trigonal CdZn₂F₆ (cadmium zinc fluoride) (P3̄1m); ML-r2SCAN+U shifted to the HSE06 gap; long-wavelength limit of the optical refractive index n∞ 1.516
orthorhombic K₄BaP₂ (potassium barium phosphide) (Pna2₁); ML-r2SCAN+rVV10 shifted to the HSE06 gap; long-wavelength limit of the optical refractive index n∞ 2.48
monoclinic TlGa₃Cl₈ (thallium gallium chloride) (C2/m); ML-r2SCAN+rVV10 shifted to the HSE06 gap; long-wavelength limit of the optical refractive index n∞ 1.81
triclinic C₈H₈ClF₉Nd (P1̄); ML-r2SCAN+rVV10 shifted to the HSE06 gap; long-wavelength limit of the optical refractive index n∞ 1.592
monoclinic O₁₄H₈AgN₅ (C2/c); ML-r2SCAN+rVV10 shifted to the HSE06 gap; long-wavelength limit of the optical refractive index n∞ 1.70
NbO2Cl (C2/c); ML-r2SCAN shifted to the HSE06 gap; long-wavelength limit of the optical refractive index n∞ 2.17
Cs2Mg6CrCl14F3 (P-1); ML-r2SCAN+U+rVV10 shifted to the HSE06 gap; long-wavelength limit of the optical refractive index n∞ 1.63
orthorhombic MnCoSbO₆ (Pbcn); ML-r2SCAN+U shifted to the HSE06 gap; long-wavelength limit of the optical refractive index n∞ 2.44